Calculated results with some random noise added

1. zinc selenide ZnSe, S hopping between interstitial positions, neutral: approximate HSE06 migration barrier (in all three dimensions) 0.84 eV
2. monoclinic O2Zr (space group P2_1/c), Ti–Ge defect pair (Ti_Zr–Ge_Zr): approximate HSE06 transition level below conduction band (-2/-3) 1.17 eV
3. monoclinic Ga2O3, Si–C defect pair (Si_Ga–C_O): approximate HSE06 binding energy (positive if they attract) (between neutral defects) 1.11 eV
4. monoclinic HfO2 (space group P21/c), Ba on Hf's site next to W on Hf's site: approximate HSE06 (remark: the host may rearrange around Ba_Hf(0)) binding energy (positive if they attract) (between neutral defects) 4.42 eV
5. magnesium oxide MgO, Pt hopping between interstitial positions, neutral: approximate HSE06 migration barrier (in all three dimensions) 1.09 eV
6. wurtzite GaN (space group P63mc), Be on Ga's site next to Zn on Ga's site: approximate HSE06 binding energy (positive if they attract) (Be_Ga(0) + Zn_Ga(-1) → Be_Ga–Zn_Ga(-1)) 0.08 eV
7. alpha-Al2O3 (space group R-3c), Mg–Ca defect pair (Mg_Al–Ca_Al): approximate HSE06 binding energy (positive if they attract) (between neutral defects) 1.24 eV
8. bulk 2H-MoS2 (space group P6_3/mmc), Si hopping between interstitial positions, +2 charge state: approximate HSE06 migration barrier (within the (0 0 1) plane) 1.38 eV
9. gallium phosphide GaP, H–vacancy defect pair (H_i–V_P): approximate HSE06 (remark: v_P–H_i can rearrange into a lower defect; v_P can rearrange into a lower defect) binding energy (positive if they attract) (Fermi level at mid-gap) 1.94 eV
10. Ge, Sn–Sn defect pair (Sn_Ge–Sn_Ge): approximate HSE06 binding energy (positive if they attract) (between neutral defects) -0.32 eV
11. C (space group Fd-3m), C–Al defect pair (C_i–Al_C): approximate HSE06 transition level above valence band (-1/-2) 4.02 eV
12. zinc-blende AsB (space group F-43m), Ge hopping between interstitial positions, +2 charge state: approximate r2SCAN (remark: In r2SCAN a form with the displaced host atom further from the guest, or the host further rearranged, lies up to 0.7 eV below the lowest compact form) migration barrier (in all three dimensions) 2.03 eV
13. cadmium telluride CdTe, tellurium divacancy (V_Te–V_Te): approximate HSE06 transition level below conduction band (+4/+2) 1.24 eV
14. 4H-CSi, Be–Al defect pair (Be_Si–Al_Si): approximate HSE06 transition level above valence band (-2/-3) 1.31 eV
15. gallium antimonide GaSb, Au hopping between interstitial positions, +1 charge state: approximate HSE06 migration barrier (in all three dimensions) 0.34 eV
16. sinoite (N2OSi2), P–F defect pair (P_Si–F_O): approximate HSE06 transition level above valence band (0/-2) 5.27 eV
17. AlN (space group P63mc), Y migration by the vacancy mechanism, wurtzite, on Al's site, paired with a vacancy of Al, charge -3: approximate r2SCAN migration barrier (within the (0 0 1) plane) 2.83 eV
18. quartz (O2Si) (space group P3_221), Sn–Al defect pair (Sn_Si–Al_Si): approximate HSE06 binding energy (positive if they attract) (Fermi level at mid-gap) -0.09 eV
19. diamond cubic Si (space group Fd-3m), In on Si's site next to S on Si's site: approximate HSE06 transition level below conduction band (+1/0) -0.11 eV
20. rutile O2Sn, Ga–Al defect pair (Ga_Sn–Al_Sn): approximate HSE06 (remark: the host may rearrange around Al_Sn–Ga_Sn(+1); a lower state of Al_Sn–Ga_Sn(+1) may be missing) transition level above valence band (+1/-1) 1.06 eV
21. hexagonal La2O3 (space group P-3m1), vacancy–F defect pair (V_O–F_O): approximate HSE06 binding energy (positive if they attract) (Fermi level at mid-gap) -0.31 eV
22. 2H-Se2W, Ta–P defect pair (Ta_W–P_Se): approximate HSE06 transition level below conduction band (0/-1) 1.42 eV
23. hafnium zirconium oxide HfZrO4 (space group Pc), Si–Al defect pair (Si_Hf–Al_Hf), modeled as an ordered alloy: approximate HSE06 binding energy (positive if they attract) (Al_Hf(-1) + Si_Hf(0) → Al_Hf–Si_Hf(-1)) 0.92 eV
24. hexagonal BN, B–B defect pair (B_N–B_N): approximate HSE06 binding energy (positive if they attract) (between neutral defects) 3.26 eV
25. LaAlO3 (space group R-3c), He migration by the interstitial mechanism, rhombohedral, charge 0: approximate HSE06 migration barrier (in all three dimensions) 0.41 eV
26. zinc-blende GaAs (space group F-43m), Sn on Ga's site next to Sn on Ga's site: approximate HSE06 binding energy (positive if they attract) (Fermi level at the valence band's top) -0.41 eV
27. zircon-type O4SiZr (space group I4_1/amd), P hopping between interstitial positions, +5 charge state: approximate r2SCAN (remark: r2SCAN's barrier changed by -0.30 eV from the smaller supercell to the larger, so it may not be converged in the cell's size; In r2SCAN a form with the displaced host atom further from the guest, or the host further rearranged, lies up to 0.6 eV below the lowest compact form) migration barrier (along [0 0 1]) 1.8 eV
28. zinc-blende SZn (space group F-43m), Cr hopping between interstitial positions, +1 charge state, unpaired electrons: 5: approximate r2SCAN migration barrier (in all three dimensions) 0.09 eV
29. tetragonal OSn (space group P4/nmm), Ge hopping between interstitial positions, +2 charge state: approximate HSE06 migration barrier (within the (0 0 1) plane) 0.76 eV
30. indium gallium zinc oxide InGaZnO4 (space group P2/m), vacancy–Li defect pair (V_In–Li_Zn), modeled as an ordered alloy: approximate HSE06 (remark: Li_Zn–v_In(0) can rearrange into a lower defect; the host may rearrange around Li_Zn–v_In(0); Li_Zn–v_In can rearrange into a lower defect; the host may rearrange around v_In(0)) binding energy (positive if they attract) (Li_Zn(0) + v_In(0) → Li_Zn–v_In(0)) 0.86 eV
31. Ni (space group Fm-3m), B migration by the interstitial mechanism, fcc: approximate r2SCAN migration barrier (in all three dimensions) 1.88 eV
32. zinc oxide ZnO, vacancy–Si defect pair (V_O–Si_Zn): approximate HSE06 (remark: Si_Zn–v_O(+4) may not be converged) transition level above valence band (+4/+2) 0.88 eV